Approximate values from a learned model for materials that may not exist

Formula	Space group	Functional	me* [m₀]
ScSbO3	C2/c, monoclinic	ML-DFT-r2SCAN	0.79
TaO2(OH)	P1, triclinic	ML-DFT-r2SCAN	0.94
B3O3F3	R-3c, rhombohedral	ML-r2SCAN+rVV10	0.68
Nd2GaNbO7	I41md, tetragonal	ML-DFT-r2SCAN	1.55
La3AlTe6	Pmmm, orthorhombic	ML-r2SCAN+rVV10	0.52
AgTiO(AsO4)	P-1, triclinic	ML-DFT-r2SCAN	2.08
Ta2HgF12	R3m, rhombohedral	ML-r2SCAN+rVV10	1.22
TlCrNpO6(OH)·H2O	P21/c, monoclinic	ML-DFT-r2SCAN	9.4
CuAlGeTe4	I-4, tetragonal	ML-r2SCAN+rVV10	0.41
Na8MgZn3Ge6Se20	Pm, monoclinic	ML-r2SCAN+rVV10	0.45
YWN3	C2/c, monoclinic	ML-r2SCAN, without spin-orbit coupling, over all directions	1.79
Na3Pb2PaTe6	C2/m	ML-r2SCAN+rVV10	20.4
CsRbMgPb	P21/m, monoclinic	ML-DFT-r2SCAN	0.210
CsLiWO4	Cc	ML-DFT-r2SCAN	1.50
BaLa5Cr5TiO18	P3, trigonal	ML-r2SCAN+U	4.7
K6F4O	Pc	ML-DFT-r2SCAN	0.56
SrAlSN	Pca21, orthorhombic	ML-DFT-r2SCAN	0.49
Ag2MgGeO4	I-4	ML-HSE06 with spin-orbit coupling where it matters	0.33
KBiTiTe4	P2/c, monoclinic	ML-r2SCAN+rVV10	1.26
NaNi3(SO4)2(OH)6	C2/c	ML-r2SCAN+U	20.4
TiRuAl2	F-43m, cubic	ML-DFT-r2SCAN	0.76
FrCuHfF7	Cmcm	ML-DFT-r2SCAN	13.5
RbClBrF	R3m, rhombohedral	ML-r2SCAN+rVV10	1.02
Rb8(H6TeO6)(P8O24)·2H2O	P-1, triclinic	ML-DFT-r2SCAN	1.59